Estimates, from a fitted model

For each compound: ML-estimated bandgap [eV]; ML-estimated heat conductivity [W/(m K)]; ML-estimated Debye temperature [K]
SnAgInSe4 = 1.24, 0.86, 173
Tl0.06Li0.94Cl = 7.11, 1.73, 345
SnCs2I3Cl3 (Fm-3m, No. 225) = 1.99, 0.465, 110
Ag2CdSiS3.63Se0.37 = 2.57, 0.390, 222
ZnCd3Se2Cl4 = 2.85, 0.91, 183
Sb2MoO5Se = 1.71, 1.71, 254
Se0.8S0.2 = 1.96, 1.33, 154
BiOBr0.33I0.67 = 1.82, 0.89, 153
GdRb3Cl6 = 5.71, 0.96, 168
Ga6NiH2PbO13 = 3.19, 2.72, 470
Ga1.98Cu0.02O3 = 4.81, 13.1, 562
Cd4GeTe5Se = 1.13, 0.80, 164
Al0.85Ga0.15As0.7Sb0.3 = 1.71, 10.3, 345
Ba5Sc4Se4S7 = 2.28, 1.43, 262
Rh3Sn0.67Y2.33Se8 = 0.65, 1.32, 233
Pt3BaO4 (Pm-3n, No. 223) = 0.44, 5.8, 301
BaZnZrS3.6O0.4 = 2.54, 0.95, 276
Rb0.2Cs0.8Ag2As3Se6 (P2_1/c, No. 14) = 1.68, 0.441, 151
Cd0.1Zn0.9Se = 2.52, 5.2, 262
Sr4.2Ca1.8FeN5 = 0.77, 2.48, 324
AgGaS5Hg3 = 1.65, 0.449, 180
InRbTe2 = 1.88, 0.94, 141
Ba0.7BiPb0.3BrO2 = 3.00, 0.75, 186
KSmP2S6.7Se0.3 = 2.73, 0.85, 226